1. AlₓGa₁₋ₓSb (x = 0.25)/InₓAl₁₋ₓAs (x = 0.8125) heterostructure, pseudomorphic on GaSb(001): ML-HSE06 + spin-orbit coupling (remark: this method failed a lab check) hole barrier from the first layer into the second 0.52 eV
2. Ca12Al14O33 in I-4: ML-PBE0 predicted band gap 4.03 eV
3. gallium copper oxide Ga₂CuO₄ in Ama2, No. 40: ML-r2SCAN (remark: without LO-TO splitting) highest zone-center phonon 745 cm-1
4. silver copper manganese oxide Ag₂CuMnO₄ in P2/m, No. 10, Ag/Cu site exchange, charge: 0: ML-r2SCAN+U energy to exchange two nearby atoms 0.99 eV
5. a-(TiO₂)₀.₇₆(HfO₂)₀.₂₄: ML-r2SCAN+rVV10 (remark: a learned potential made the glass) density 5.38 g/cm³
6. Ti3Pd5 on 6H-SiC(0001): ML-r2SCAN interface energy 1.50 J/m²
7. La₉Mg₂In intermetallic in P4/mmm, No. 123, neutral V_La defect, La-rich: ML-r2SCAN formation energy 1.12 eV
8. SrCuAs in Cm, neutral As vacancy, As-rich: ML-r2SCAN formation energy 3.71 eV
9. Ag₂CoZn intermetallic in P4/mmm, No. 123: ML-r2SCAN plasma frequency 5.23 eV
10. KₓNa₁₋ₓTaO₃ (x = 0.5)/NaNbO₃ heterostructure, pseudomorphic on KTaO₃(001): an ML model of a dielectric-dependent hybrid + spin-orbit coupling (remark: this method failed a lab check) electron barrier from the first layer into the second -0.50 eV
11. a-Tb₀.₆Mg₀.₄O₁.₃/GaN interface: ML-r2SCAN with hybrid band edges (remark: a learned potential made the glass; this method failed a lab check; 4f levels left out) electron barrier 1.20 eV
12. C₄H₈Cl₄O₂Te in Pbcm, No. 57: ML-r2SCAN+rVV10 (remark: without LO-TO splitting) highest zone-center phonon 3453 cm-1